Values estimated by a neural network for possibly hypothetical materials (not simulated directly):

[ML-r2SCAN+rVV10] Yb2Tm2S3O3 (Cmcm): conduction-band density-of-states effective mass = 12.0 mₑ
[ML-r2SCAN+U] Pb3MnTi2O8 (P-3m1): conduction-band density-of-states effective mass = 1.00 mₑ
[ML-r2SCAN+rVV10] In2TeS (R3m): conduction-band density-of-states effective mass = 0.210 mₑ
[ML-DFT (r2SCAN)] Sr7ZnCuNi7O16 (Cm): conduction-band density-of-states effective mass = 6.3 mₑ
[ML-r2SCAN+rVV10] As7H12AlBCl6N2 (P21): conduction-band density-of-states effective mass = 4.8 mₑ
[ML-r2SCAN+U] Cu2MgPtO4 (Cmmm): conduction-band density-of-states effective mass = 1.93 mₑ
[ML-r2SCAN+rVV10] KPbBiF6 (P-31c): conduction-band density-of-states effective mass = 1.31 mₑ
[ML-r2SCAN+rVV10] Tb2Te5O13 (P-1): conduction-band density-of-states effective mass = 2.18 mₑ
[ML-r2SCAN+rVV10] CdMnGa4S8 (P-4): conduction-band density-of-states effective mass = 0.31 mₑ
[ML-r2SCAN+rVV10] Cs2Mg3H8 (C2/m): conduction-band density-of-states effective mass = 0.76 mₑ
[ML-r2SCAN+U] Be3Mn4Zr3O12S (P-43n): conduction-band density-of-states effective mass = 0.62 mₑ
[ML-r2SCAN+U] V6Cl13 (P-1): conduction-band density-of-states effective mass = 10.8 mₑ
[ML-r2SCAN+rVV10] C18H12F4MnSb2O6 (P-1): conduction-band density-of-states effective mass = 4.7 mₑ
[ML-r2SCAN+rVV10] ordered Hf0.4Zr0.6Se0.8S1.2 (P-1): conduction-band density-of-states effective mass = 1.62 mₑ
[ML-DFT (r2SCAN)] Hf3Ge2O10 (Fddd): conduction-band density-of-states effective mass = 0.50 mₑ
[ML-r2SCAN+U] LiMnRhO4 (P3_121): conduction-band density-of-states effective mass = 4.6 mₑ